compound, symmetry, theory, electronic permittivity
NpLaTl2S4, P2/m, ML-HSE06, 6.57
MgO6H12I8, P-4m2, ML-r²SCANh, 3.79
Bi6Sb6As6WO30, Imm2, ML-r2SCAN, 4.88
lithium thiogallate, Pca21, ML-HSE06, 4.39
Zn2Be4Sb3N9, P21, ML-HSE06, 5.46
SrCuScTeSe2, Cmcm, ML-r²SCAN and r²SCAN+rVV10, 8.2
sodium zinc arsenate, I-4, ML-HSE06, 2.51
BiTmO3, R3c, ML-r²SCAN+U and PBEsol+U, 5.19